Calculated results with some random noise added

According to approximate HSE06, Ge on Al's site next to interstitial H in wurtzite AlN (P63mc) has a binding energy (positive if they attract) (Fermi level at the valence band's top) of -0.37 eV. At the approximate HSE06 level, Br diffusing interstitially in zircon-type HfSiO$_4$ (I4$_1$/amd) (singly positive) shows a migration barrier (along [0 0 1]) of 0.44 eV. At the approximate r²SCAN level, C migration by the interstitial mechanism in HfZrO4 (Pc) (ordered ferroelectric, charge -2) shows a migration barrier (along [1 0 0]) of 1.27 eV. According to approximate HSE06, Se on Si's site next to interstitial Ni in diamond cubic Si (Fd-3m) has a binding energy (positive if they attract) (Se_Si(+2) + Ni_i(0) → Se_Si–Ni_i(+2)) of 0.59 eV. At the approximate HSE06 level, interstitial F next to interstitial O in diamond-cubic Ge (Fd-3m) shows a transition level above valence band (+1/-1) of -0.16 eV. At the approximate HSE06 level, Ge on C's site next to interstitial H in C (Fd-3m) shows a binding energy (positive if they attract) (Ge_C(0) + H_i(-1) → Ge_C–H_i(-1)) of -0.28 eV. According to approximate HSE06, the Mg$_{\mathrm{Al}}$–Ca$_{\mathrm{La}}$ center in rhombohedral AlLaO$_3$ (R$\bar{3}$c) has a binding energy (positive if they attract) (Ca_La(-1) + Mg_Al(-1) → Ca_La–Mg_Al(-2)) of -0.22 eV. According to approximate HSE06, N on O's site in rutile GeO2 (P42/mnm) (remark: N_O(+5) can rearrange into a lower defect; N_O(+5) may not be converged; the host may rearrange around N_O(+4); the host may rearrange around N_O(+5)) has a transition level above valence band (+5/+4) of 0.28 eV. According to approximate HSE06, the O$_{\mathrm{i}}$–Si$_{\mathrm{Ga}}$ center in monoclinic ZnGaInO$_4$ (P2/m) (modeled as an ordered alloy) has a binding energy (positive if they attract) (Si_Ga(+1) + O_i(+1) → Si_Ga–O_i(+2)) of -0.16 eV. At the approximate HSE06 level, the V$_{\mathrm{W}}$–O$_{\mathrm{Se}}$ center in 2H-WSe$_2$ shows a binding energy (positive if they attract) (between neutral defects) of 0.71 eV. At the approximate HSE06 level, the Si$_{\mathrm{Hf}}$–Lu$_{\mathrm{Hf}}$ center in m-HfO$_2$ shows a binding energy (positive if they attract) (between neutral defects) of 0.85 eV. According to approximate HSE06, the H$_{\mathrm{i}}$–F$_{\mathrm{O}}$ center in wurtzite ZnO (remark: F_O–H_i(+2) is lower with its parts further apart) has a binding energy (positive if they attract) (F_O(+1) + H_i(+1) → F_O–H_i(+2)) of -0.87 eV. According to approximate HSE06, the Sn$_{\mathrm{Ga}}$–Si$_{\mathrm{As}}$ center in ZB GaAs has a binding energy (positive if they attract) (Si_As(-1) + Sn_Ga(+1) → Si_As–Sn_Ga(0)) of 0.51 eV. At the approximate HSE06 level, the V$_{\mathrm{O}}$–Ga$_{\mathrm{Al}}$ center in sapphire (Al$_2$O$_3$) shows a transition level above valence band (+2/0) of 3.27 eV. According to approximate r²SCAN, Ca migration by the interstitial mechanism in TiO2 (P42/mnm) (rutile, charge +2) (remark: The test that the top is a first-order saddle didn't settle) has a migration barrier (along [0 0 1]) of 1.73 eV. According to approximate HSE06, interstitial F next to interstitial F in CaF2 (Fm-3m) has a transition level above valence band (-1/-2) of 2.04 eV. At the approximate r²SCAN level, vacancy-mediated Co diffusion on the Ti sublattice in C54 TiSi$_2$ (Fddd) (remark: The search reached its limit of time before it had tried every likely hop, so a lower path is likelier than usual) shows a migration barrier (along [1 -1 0]) of 4.17 eV. According to approximate HSE06, the O$_{\mathrm{i}}$–H$_{\mathrm{i}}$ center in 4H-SiC (remark: at or just beyond a band edge in HSE06) has a transition level above valence band (-1/-3) of 2.88 eV. According to approximate HSE06, Zr on Sc's site next to interstitial H in cubic Sc2O3 (Ia-3) has a transition level above valence band (0/-2) of 5.48 eV. At the approximate r²SCAN level, Ti diffusing interstitially in zincblende BAs (F$\bar{4}$3m) (net charge 0, unpaired electrons: 2) shows a migration barrier (in all three dimensions) of 2.82 eV. At the approximate HSE06 level, the V$_{\mathrm{P}}$–Zn$_{\mathrm{In}}$ center in zincblende InP shows a binding energy (positive if they attract) (Fermi level at the conduction band's bottom) of 0.33 eV. According to approximate r²SCAN, He diffusing interstitially in bcc W (Im$\bar{3}$m) has a migration barrier (in all three dimensions) of 0.06 eV. According to approximate r²SCAN, H migration by the interstitial mechanism in ZnSe (F-43m) (zinc-blende, charge -1) has a migration barrier (in all three dimensions) of 0.67 eV. According to approximate HSE06, the N$_{\mathrm{O}}$–Mo$_{\mathrm{In}}$ center in bixbyite In$_2$O$_3$ (remark: the host may rearrange around Mo_In–N_O(+4)) has a binding energy (positive if they attract) (Mo_In(+3) + N_O(+1) → Mo_In–N_O(+4)) of -0.37 eV.